Estimates, from a fitted model

The room-temperature ML-estimated forbidden gap in SmCu2.91Ag0.09S3 is 2.33 eV.

The room-temperature ML-estimated bulk modulus K in KP3 is 15.1 GPa.

The room-temperature ML-estimated CTE in CeTi13 (Fm-3c, No. 226) is 8.6 10⁻⁶/K.

The room-temperature ML-estimated forbidden gap in Ba6.92Sr0.08B3O9F5 is 5.14 eV.